Approximate values from a learned model.

[ML-r2SCAN+rVV10] 61.7P2O5–26.1ZrO2–12.2B2O3 glass (mol%) (remark: a learned potential made the glass): Young's modulus = 58 GPa
[ML-r2SCAN+rVV10] 33.9B2O3–23.5P2O5–16.5Al2O3–26.1SiO2 glass (mol%) (remark: a learned potential made the glass): Young's modulus = 49 GPa
[ML-r2SCAN+rVV10] amorphous Hf58B42 at 2.106 g/cm³ (remark: a learned potential made the glass): Young's modulus = 166 GPa
[ML-r2SCAN+rVV10] amorphous Si63Ti21Mo16 oxide (remark: a learned potential made the glass): Young's modulus = 59 GPa
[ML-r2SCAN+rVV10] B50H23N9Si18 glass (ρ = 2.345 g/cm³) (remark: a learned potential made the glass): Young's modulus = 194 GPa
[ML-r2SCAN+rVV10] Ag3Se68Te29 glass (remark: a learned potential made the glass): Young's modulus = 16 GPa
[ML-r2SCAN+rVV10] amorphous Al33Zr30Ti23Si14 oxide (remark: a learned potential made the glass): Young's modulus = 124 GPa
[ML-r2SCAN+rVV10] amorphous Ta77Si15Pb8 oxide (remark: a learned potential made the glass): Young's modulus = 79 GPa
[ML-r2SCAN+rVV10] 56.7SiO2–40.2ZrO2–3.1Al2O3 glass (mol%) (remark: a learned potential made the glass): Young's modulus = 82 GPa
[ML-DFT (r2SCAN)] non-crystalline Co39Fe22P21Si18 (remark: a learned potential made the glass; the modulus is about 15% above a fully relaxed glass's): Young's modulus = 179 GPa
[ML-r2SCAN+rVV10] 82.7HfO2–12.6SiO2–4.7La2O3 glass (mol%) (remark: a learned potential made the glass): Young's modulus = 130 GPa
[ML-r2SCAN+rVV10] 47.7PbO–36TeO2–16.3Ta2O5 glass (mol%) (remark: a learned potential made the glass): Young's modulus = 41 GPa